- Au2Pd5Mo (I4/mmm): ML-r²SCAN imaginary dielectric function ε_2 (interband only) at 3 eV 16
- NbGa8Ni8Mo7N8 (P-6m2): ML-r²SCAN imaginary dielectric function ε_2 (interband only) at 3 eV 17
- NF4AgCl3 (R-3m): ML-r²SCAN imaginary dielectric function ε_2 (interband only) at 3 eV 0.67
- ZnMoCdSc (F-43m): ML-r²SCAN imaginary dielectric function ε_2 (interband only) at 3 eV 15
- NiCoCa4 (P4/mmm): ML-r²SCAN imaginary dielectric function ε_2 (interband only) at 3 eV 5.8
- MgNiSc2C (Imm2): ML-r²SCAN imaginary dielectric function ε_2 (interband only) at 3 eV 11
- AlPtAu3 (C2/c): ML-r²SCAN imaginary dielectric function ε_2 (interband only) at 3 eV 11
- SrNi2Ge2 (I4/mmm): ML-r²SCAN imaginary dielectric function ε_2 (interband only) at 3 eV 8
- In2Ni4Ba3 (C2/m): ML-r²SCAN imaginary dielectric function ε_2 (interband only) at 3 eV 9
- GaRh3Ca4 (Pmm2): ML-r²SCAN imaginary dielectric function ε_2 (interband only) at 3 eV 10
- MgCa4Ba5 (P4/mmm): ML-r²SCAN imaginary dielectric function ε_2 (interband only) at 3 eV 4.0
- Fe8WZr2Hf (P-4m2): ML-r²SCAN imaginary dielectric function ε_2 (interband only) at 3 eV 18
- Mg2ZnCu5 (I41/amd): ML-r²SCAN imaginary dielectric function ε_2 (interband only) at 3 eV 9
- Rh3Fe7MnTi6 (Pm-3m): ML-r²SCAN imaginary dielectric function ε_2 (interband only) at 3 eV 22
- Al2Pt5Ge4 (Fmmm): ML-r²SCAN imaginary dielectric function ε_2 (interband only) at 3 eV 14
- Ru2Ni4Cu2FeNb3 (P4mm): ML-r²SCAN imaginary dielectric function ε_2 (interband only) at 3 eV 26